These calculated values have been blurred a little, so none is exact

Within approximate HSE06, Ti replacing a Hf atom paired with a H atom at an interstitial site in Hf0.5Zr0.5O2 in hafnia's polar orthorhombic form, with Hf and Zr in alternate (001) planes is found to have a +1/0 level below the conduction band minimum of 1.98 eV.

A complex of substitutional gallium on the aluminum sublattice and sulfur on the nitrogen site in 2H-AlN was studied in approximate HSE06, where its transition level below conduction band (0/-1) equals -0.06 eV.

The Se_S-H_i pair in bulk 2H-MoS2 was studied in approximate HSE06, where its 0/-1 thermodynamic level (from VBM) equals 0.8 eV.

Within approximate HSE06, P in interstitial configuration in charge state -1 in rock-salt MgO is found to have a rate-limiting migration barrier (in all three dimensions) of 1.37 eV.

Within approximate HSE06, a complex of N in place of one S atom and Re replacing a W atom in 2H-WS2 (remark: the donor level of Re_W is probably too deep) is found to have a binding energy, neutral complex from neutral partners of 1.47 eV.

The first-neighbour pair formed by the F-on-O substitution and a single H interstitial in rhombohedral LaAlO3 [R-3c] was studied in approximate HSE06, where its ε(+2/0) referenced to the valence band edge equals 3.71 eV.

The nearest-neighbour configuration of the Ge_Zr substitutional defect and La substituting for Zr in monoclinic ZrO2 was studied in approximate HSE06 (remark: the host may rearrange around Ge_Zr–La_Zr(+1)), where its thermodynamic charge transition level (+1/0) from the valence band equals 0.37 eV.

Within approximate HSE06, Ca on Y's site next to a vacancy of O in bixbyite Y2O3 is found to have a transition level below conduction band (+1/0) of 2.64 eV.

The N_O-Ti_In pair in bixbyite In2O3 was studied in approximate HSE06, where its thermodynamic charge transition level (+2/0) from the valence band equals 1.05 eV.

Within approximate HSE06, B at a Si site next to a Na_i interstitial in α-quartz SiO2 (remark: the host may rearrange around B_Si–Na_i(-2); some electrons of B_Si–Na_i(-2) may be the host's own) is found to have a 0/-2 ionization level above the VBM of 7.94 eV.

A nearest-neighbor pair of a N atom occupying an O site and substitutional Li on the Zn sublattice in InGaZnO4 [P2/m] (an ordered alloy) was studied in approximate HSE06, where its thermodynamic +3/-1 level above the valence band equals 1.8 eV.

Substitutional gallium on the aluminum sublattice next to magnesium substituting for aluminum in sapphire (Al2O3) was studied in approximate HSE06 (remark: some electrons of Ga_Al–Mg_Al(-3) may be the host's own; some electrons of Ga_Al(-2) may be the host's own), where its binding energy (positive if they attract) (Ga_Al(-2) + Mg_Al(-1) → Ga_Al–Mg_Al(-3)) equals -1.12 eV.

A complex of carbon replacing a silicon atom and a missing silicon atom in β-Si3N4 was studied in approximate HSE06 (remark: C_Si–v_Si(+1) can rearrange into a lower defect; the host may rearrange around C_Si–v_Si(+1); C_Si–v_Si can rearrange into a lower defect), where its +1/0 thermodynamic level below the CBM equals 5.4 eV.

Within approximate HSE06, the nearest-neighbour pair of the Lu-on-Hf substitution and one Lu atom in place of a host Hf atom in monoclinic HfO2 [P21/c] (remark: the host may rearrange around Lu_Hf–Lu_Hf(0)) is found to have a 0/-2 ionization level above the VBM of 1.56 eV.

Substitutional Al on the Zn site as a nearest neighbour of an empty Zn lattice site in ZnTe [F-43m] was studied in approximate HSE06, where its neutral-state association energy equals 3.06 eV.

Within approximate HSE06, a nearest-neighbor pair of S in place of one O atom and a Cl_O substitution in β-Ga2O3 is found to have a neutral binding energy of 0.29 eV.

Within approximate HSE06, the first-neighbour pair formed by one Au atom in place of a host Si atom and a vacant Si site in diamond cubic Si [Fd-3m] is found to have a binding energy (positive if they attract) (between neutral defects) of 2.57 eV.

Within approximate r2SCAN, interstitial Ru with charge 0 in ZnSe (zinc-blende, unpaired electrons: 2) is found to have an activation energy for migration (in all three dimensions) of 0.66 eV.

The Ge-on-La substitution and Hf substituting for La on neighbouring sites in hexagonal La2O3 was studied in approximate HSE06 (remark: the host may rearrange around Ge_La–Hf_La(0)), where its charge transition level (+2/0) below the conduction band minimum equals 2.4 eV.

The first-neighbour pair formed by a vacancy on the Si sublattice and an interstitial H atom in HfSiO4 [I41/amd] was studied in approximate HSE06 (remark: v_Si(-4) may not be converged; v_Si can rearrange into a lower defect), where its equilibrium binding energy at the conduction band's bottom equals -1.09 eV.

Within approximate HSE06, a vacancy of As next to a vacancy of B in zinc-blende BAs (remark: v_As–v_B can rearrange into a lower defect; v_As(-1) can rearrange into a lower defect) is found to have a charge-conserving binding energy for v_As(-1) + v_B(-2) → v_As–v_B(-3) of 1.75 eV.

Within approximate HSE06, a B atom occupying a Ga site next to Zn substituting for Ga in wurtzite GaN [P63mc] is found to have a ε(0/-1) above the valence band maximum of 0.46 eV.

Within approximate HSE06, a complex of O at a site normally held by N and Si substituting for B at nearest-neighbour separation in h-BN [P63/mmc] is found to have an energy of the +1/0 transition above the valence band top of 2.47 eV.

Within approximate HSE06, the V_Si defect and an extra H atom between lattice sites on neighbouring sites in zinc-blende SiGe (an ordered alloy) is found to have a neutral binding energy of 2.52 eV.

A N atom occupying a C site next to a V_C vacancy in 3C-SiC was studied in approximate HSE06, where its binding energy (positive if they attract) (N_C(+1) + v_C(0) → N_C–v_C(+1)) equals 0.33 eV.

Al on Si's site next to P on Si's site in ZrSiO4 [I41/amd] was studied in approximate HSE06, where its binding energy (attraction positive) for Al_Si(0) + P_Si(+1) → Al_Si–P_Si(+1) equals 0.37 eV.

Within approximate HSE06, N on the As site beside Mg substituting for Ga in zinc-blende GaAs [F-43m] is found to have a binding energy at E_F = the conduction band's bottom of 1.11 eV.

A vacancy on the W sublattice and the Cl-on-Se substitution on neighbouring sites in 2H-WSe2 was studied in approximate HSE06, where its transition level for 0/-1 relative to the VBM equals 0.36 eV.

Ge on C's site next to Si on C's site in C [Fd-3m] was studied in approximate HSE06, where its position of the +1/0 level above the VBM equals 0.3 eV.

Within approximate r2SCAN, the Pt_Ti–V_Ti complex in TiC [Fm-3m] (rock-salt) (remark: The search reached its limit of time before it had tried every likely hop, so a lower path is likelier than usual; In r2SCAN the search met a form with two or more host atoms on other elements' sites, 3.2 eV under the path's top; The C atoms round a vacancy of Ti can bond to each other in many ways, of which a search meets only some) is found to have a migration barrier (in all three dimensions) of 5.85 eV.

Cu on Zn's site next to Si on Zn's site in wurtzite ZnO was studied in approximate HSE06, where its binding energy with the Fermi level at the valence band's top equals -0.25 eV.

Within approximate HSE06, mobile interstitial He in the 0 charge state in germanium is found to have a diffusion barrier (in all three dimensions) of 0.58 eV.